Ag2CuNbTe4 (P21/c) was studied in ML-r²SCAN and r²SCAN+rVV10, where its static dielectric constant equals 9.